Machine-learning estimates for known or invented materials (not first-principles results).

Task: estimate the ML-r2SCAN+rVV10 result for Pnma SnS(100) on Pnma YF3(101) (remark: this method failed a lab check).
Answer: work of separation W_sep 0.3 J/m2

Q: What does ML-r2SCAN+rVV10 give for tetragonal Cu2ZnGeS4(001) on tetragonal Sr4As2O(001) (remark: this method failed a lab check)?
A: The work of separation W_sep is 1.1 J/m2.

Q: What does ML-r2SCAN+rVV10 give for P63/mmc Sm(0001) on Fddd TiGe2(111) (remark: this method failed a lab check)?
A: The work of separation W_sep is 2.9 J/m2.

Q: What does ML-r2SCAN+rVV10 give for body-centered cubic Li(100) on rhombohedral KPrO2(0001), fit 2 (remark: this method failed a lab check)?
A: The work of separation W_sep is 0.1 J/m2.

Q: What does ML-r2SCAN+rVV10 give for tetragonal ZrSiSe(001) on hexagonal TaS2(0001) (remark: this method failed a lab check)?
A: The work of separation W_sep is 0.3 J/m2.

Q: What does ML-r2SCAN+rVV10 give for I4/mmm NbPd3(001) on Fm-3m TiN(100) (remark: this method failed a lab check)?
A: The work of separation W_sep is 2.6 J/m2.

Task: estimate the ML-r2SCAN+rVV10 result for cubic CaS(100) on tetragonal PtS(101), fit 2 (remark: this method failed a lab check).
Answer: work of separation W_sep 0.8 J/m2

Q: What does ML-r2SCAN+rVV10 give for I4/mmm In(001) on Pm-3n Nb3Al(100) (remark: this method failed a lab check)?
A: The work of separation W_sep is 2.5 J/m2.

Q: What does ML-r2SCAN+rVV10 give for vacancy-ordered double perovskite Cs2ZrCl6(111) on cubic SrTiO3(110) (remark: this method failed a lab check)?
A: The work of separation W_sep is 0.3 J/m2.

Q: What does ML-r2SCAN+rVV10 give for monoclinic V2O5(001) on cubic PbSe(111) (remark: this method failed a lab check)?
A: The work of separation W_sep is 0.5 J/m2.

Q: What does ML-r2SCAN+rVV10 give for cubic TaIr3(100) on tetragonal Mo2N(101) (remark: this method failed a lab check)?
A: The work of separation W_sep is 5.8 J/m2.

Q: What does ML-r2SCAN+rVV10 give for TaN(11-20) (P-6m2) on grossite CaAl4O7(100) (remark: this method failed a lab check)?
A: The work of separation W_sep is 1.9 J/m2.

Q: What does ML-r2SCAN+rVV10 give for I4/mcm Hf2Si(211) on P63/mmc Ru2B3(10-12) (remark: this method failed a lab check)?
A: The work of separation W_sep is 4.5 J/m2.

Q: What does ML-r2SCAN+rVV10 give for P21 Te2O5(001) on Cmcm CaPtO3(001) (remark: this method failed a lab check)?
A: The work of separation W_sep is 1.4 J/m2.

Q: What does ML-r2SCAN+rVV10 give for rhombohedral CuRhO2(01-12) on orthorhombic ZnSiN2(100) (remark: this method failed a lab check)?
A: The work of separation W_sep is 2.5 J/m2.

Q: What does ML-r2SCAN+rVV10 give for L12 PaIr3(110) on tetragonal AlGaAs2(100) [zincblende (110)] (remark: this method failed a lab check)?
A: The work of separation W_sep is 3.5 J/m2.

Task: estimate the ML-r2SCAN+rVV10 result for P63/mmc Zr2InN(0001) on P42/nmc HfO2(001) (remark: this method failed a lab check).
Answer: work of separation W_sep 2.7 J/m2

Q: What does ML-r2SCAN+rVV10 give for body-centered cubic K(100) on hexagonal NbN(10-10) (remark: this method failed a lab check)?
A: The work of separation W_sep is 1.1 J/m2.

Q: What does ML-r2SCAN+rVV10 give for B3 BeTe(111)B on cubic BAs(110) (remark: this method failed a lab check)?
A: The work of separation W_sep is 0.9 J/m2.

Q: What does ML-r2SCAN+rVV10 give for P-6m2 ZrTe(10-10) on P42/mnm MnO2(100) (remark: this method failed a lab check)?
A: The work of separation W_sep is 0.7 J/m2.

Q: What does ML-r2SCAN+rVV10 give for cubic PbTiO3(100) on L12 Ni3Si(111) (remark: this method failed a lab check)?
A: The work of separation W_sep is 1.8 J/m2.

Task: estimate the ML-r2SCAN+rVV10 result for tetragonal InGaSb2(112) [zincblende (110)] on body-centered cubic Mo(100) (remark: this method failed a lab check).
Answer: work of separation W_sep 2.8 J/m2

Q: What does ML-r2SCAN+rVV10 give for cubic LaS(100) on tetragonal AlInAs2(112) [zincblende (110)], fit 3 (remark: this method failed a lab check)?
A: The work of separation W_sep is 1.1 J/m2.

Task: estimate the ML-r2SCAN+rVV10 result for cubic LaSn3(110) on full-Heusler Co2FeSi(100) (remark: this method failed a lab check).
Answer: work of separation W_sep 2.9 J/m2

Q: What does ML-r2SCAN+rVV10 give for I4/mmm TiAl3(101) on F-43m AlP(111)A, fit 2 (remark: this method failed a lab check)?
A: The work of separation W_sep is 2.3 J/m2.

Q: What does ML-r2SCAN+rVV10 give for orthorhombic antiperovskite Ba3GeO(010) on tetragonal Ca4As2O(001) (remark: this method failed a lab check)?
A: The work of separation W_sep is 0.9 J/m2.

Task: estimate the ML-r2SCAN+rVV10 result for bcc Cr(110) on tetragonal ThOTe(001) (remark: this method failed a lab check).
Answer: work of separation W_sep 1.5 J/m2

Task: estimate the ML-r2SCAN+rVV10 result for P4/nmm LaSF(001) on Pm-3m BaSnO3(100) (remark: this method failed a lab check).
Answer: work of separation W_sep 1.1 J/m2

Task: estimate the ML-r2SCAN+rVV10 result for Pmc21 AlInN2(100) [wurtzite (11-20)] on Pbca PdS2(001) (remark: this method failed a lab check).
Answer: work of separation W_sep 0.8 J/m2

Q: What does ML-r2SCAN+rVV10 give for fcc Cu(100) on monoclinic Ga2O3(100) (remark: this method failed a lab check)?
A: The work of separation W_sep is 1.0 J/m2.

Task: estimate the ML-r2SCAN+rVV10 result for cubic Fe(110) on double perovskite Ca3WO6(010) (remark: this method failed a lab check).
Answer: work of separation W_sep 1.8 J/m2

Task: estimate the ML-r2SCAN+rVV10 result for hexagonal NbB2(0001) on hexagonal MgB2(0001) (remark: this method failed a lab check).
Answer: work of separation W_sep 6.6 J/m2